# Surrogate-model predictions for materials that may not exist

We ran ML-HSE06 with spin–orbit coupling on AlN/Mg0.1875Zn0.8125O on Cd0.1875Zn0.8125O(0001) (remark: this method failed a lab check) and found that its valence-band offset (AlN minus Mg0.1875Zn0.8125O) is -0.21 eV.
When the W(Al) alloy at 900 K is calculated with ML-r2SCAN meta-GGA, the intergranular segregation free energy is -0.53 eV.
We ran ML-r2SCAN+rVV10 on the (112) surface of KMgRhF6 (Imma) and found that its ionization energy is 6.28 eV.
When melt-quenched amorphous La0.65Zr0.18Al0.17O0.636N0.636 is calculated with ML-r2SCAN+rVV10 (remark: a learned potential made the glass), the formation energy is -2.51 eV/atom.